It is known that Sr4Sb6O19 has an ML-estimated compression modulus of 95 GPa. It is known that Lu0.3Sc0.7 has an ML-estimated compression modulus of 51 GPa. It is known that SiTaS has an ML-estimated compression modulus of 131 GPa. It is known that MnSnSeO6 has an ML-estimated compression modulus of 126 GPa. It is known that Al6La has an ML-estimated compression modulus of 63 GPa. It is known that Bi3SeI has an ML-estimated compression modulus of 33.4 GPa. It is known that Tb3RuB7 has an ML-estimated compression modulus of 159 GPa. It is known that B12Ir has an ML-estimated compression modulus of 236 GPa.